Formula  Symmetry  Case  Theory  Remark  Result
BaIn2P2  P63/mmc  Si on P's site, in the growth that favours it most  ML-r²SCAN with HSE06 band edges  further charges may be stable  defect formation enthalpy with the Fermi energy at midgap 0.5 eV
TiO₂  P4₂/mnm  Co(Ti), in the growth that favours it most  ML-r²SCAN with HSE06 band edges  further charges may be stable  defect formation enthalpy with the Fermi energy at midgap 0.7 eV
SrVO₂(SeO₃)F  Pbca  Li(Sr), in the growth that favours it most  ML-r²SCAN with HSE06 band edges  further charges may be stable  defect formation enthalpy with the Fermi energy at midgap 1.3 eV
Mg₂P₂O₇  Pa-3  S(P)  an ML model of the study of a defect (r²SCAN, against HSE06's band edges, with one trapped carrier's self-interaction removed)  further charges may be stable  energy of formation of the defect with the Fermi energy at the gap centre, in the growth limit that favours it 1.5 eV
Zn₂In₂Te₅  C2  Naᵢ  an ML model of the study of a defect (r²SCAN+rVV10, against HSE06's band edges)  further charges may be stable  energy of formation of the defect with the Fermi energy at the gap centre, in the growth limit that favours it 0.6 eV
α-Mg₃N₂  -  Hᵢ, in the growth that favours it most  ML-r²SCAN with HSE06 band edges  further charges may be stable  defect formation enthalpy with the Fermi energy at midgap 0.3 eV
GdCu₂O₄  C2/c  Gdᵢ, in the growth that favours it most  ML-r²SCAN with HSE06 band edges  further charges may be stable  defect formation enthalpy with the Fermi energy at midgap 5.0 eV
SrIn₂P₂  P6₃/mmc  Si(P), in the growth that favours it most  ML-r²SCAN+rVV10 with HSE06 band edges  further charges may be stable  defect formation enthalpy with the Fermi energy at midgap 0.3 eV
NaDySe₂  R-3m  Mn(Dy), in the growth that favours it most  ML-r²SCAN+rVV10 with HSE06 band edges  further charges may be stable  defect formation enthalpy with the Fermi energy at midgap 0.2 eV
HfTiO₄  P2₁  v(Ti), in the growth that favours it most  ML-r²SCAN with HSE06 band edges  further charges may be stable  defect formation enthalpy with the Fermi energy at midgap 3.7 eV
Cu₂ZnTiSe₄  Pmn2₁  Zr(Ti), in the growth that favours it most  ML-r²SCAN with HSE06 band edges  further charges may be stable  defect formation enthalpy with the Fermi energy at midgap 0.6 eV
Ge  Fd-3m  interstitial Mg  an ML model of the study of a defect (r²SCAN, against HSE06's band edges)  further charges may be stable  energy of formation of the defect with the Fermi energy at the gap centre, in the growth limit that favours it 2.4 eV
Al2GeTe  I-42d  Al vacancy, in the growth that favours it most  ML-r²SCAN with HSE06 band edges  further charges may be stable  defect formation enthalpy with the Fermi energy at midgap 2.1 eV
MgCd₇Te₈  F-43m  Li(Cd), in the growth that favours it most  ML-r²SCAN+rVV10 with HSE06 band edges  further charges may be stable  defect formation enthalpy with the Fermi energy at midgap 0.2 eV
BiSb₃Te₆  R-3m  Feᵢ  an ML model of the study of a defect (r²SCAN+rVV10, against HSE06's band edges)  further charges may be stable  energy of formation of the defect with the Fermi energy at the gap centre, in the growth limit that favours it 1.5 eV
In₂Bi₈Se₁₄S  R3  Se(In), in the growth that favours it most  ML-r²SCAN+rVV10 with HSE06 band edges  further charges may be stable  defect formation enthalpy with the Fermi energy at midgap 1.0 eV
CaGa₂S₄  Fddd  Sb(S), in the growth that favours it most  ML-r²SCAN with HSE06 band edges  further charges may be stable  defect formation enthalpy with the Fermi energy at midgap 1.8 eV
BaW3O10  P21/c  Re on W's site, in the growth that favours it most  ML-r²SCAN with HSE06 band edges  further charges may be stable  defect formation enthalpy with the Fermi energy at midgap 0.0 eV
CaSnS₂  P2₁/m  v(Ca), in the growth that favours it most  ML-r²SCAN with HSE06 band edges  further charges may be stable  defect formation enthalpy with the Fermi energy at midgap -0.1 eV
MgHg₄Te₅  I-4m2  Hᵢ  an ML model of the study of a defect (r²SCAN+rVV10, against HSE06's band edges)  further charges may be stable  energy of formation of the defect with the Fermi energy at the gap centre, in the growth limit that favours it 1.3 eV
SnO₂  Pca2₁  F(O)  an ML model of the study of a defect (r²SCAN, against HSE06's band edges)  further charges may be stable  energy of formation of the defect with the Fermi energy at the gap centre, in the growth limit that favours it -1.3 eV
NaNbO₃  R-3  Pr(Na), in the growth that favours it most  ML-r²SCAN with HSE06 band edges  further charges may be stable  defect formation enthalpy with the Fermi energy at midgap -1.6 eV
Sr₂LaScO₅  C2  v(Sr), in the growth that favours it most  ML-r²SCAN with HSE06 band edges  further charges may be stable  defect formation enthalpy with the Fermi energy at midgap 0.1 eV
In₂SeS₂  P2₁/c  C(S), in the growth that favours it most  ML-r²SCAN+rVV10 with HSE06 band edges  further charges may be stable  defect formation enthalpy with the Fermi energy at midgap 3.5 eV